Rough figures, taken from calculations and perturbed at random

[approximate HSE06] rutile SnO2, complex of F on the O site and Zn substituting for Sn: thermodynamic charge transition level (+1/0) from the valence band = 0.52 eV